Estimates for ideal, clean interfaces

ML-predicted r2SCAN+rVV10 gives the TaN(10−10) (tungsten carbide structure)–Al(001) interface (remark: this method has passed no lab check, and failed one on pairs that react) a work of separation of 2 J m⁻².
ML-predicted r2SCAN+rVV10 predicts that bcc Ra(110) deposited on tetragonal LaCuOSe(102) (remark: this method failed a lab check: work of separation) has a work of separation of 0.84 J m⁻².
ML-predicted r2SCAN+rVV10 predicts that Pm-3m ScRh3(100) on P42/mmc PtS(101) (remark: this method failed a lab check: work of separation) has a work of separation of 2.87 J m⁻².
ML-predicted r2SCAN+rVV10 predicts that tetragonal W2B(001) deposited on perovskite CaSnO3(010) (remark: this method failed a lab check: work of separation) has a work of separation of 3.91 J m⁻².